Surrogate-model predictions

[estimated hybrid DFT (HSE06)] Ge, pair made of the Cu interstitial and the Li interstitial: binding energy for (Cu_i–Li_i)^2+ formed from Cu_i^1+ + Li_i^1+ (positive if bound) = -0.13 eV
[ML-DFT (r2SCAN)] θ-Al2O3, interstitial Co (Co_i) diffusion, charge state +1: migration barrier = 0.29 eV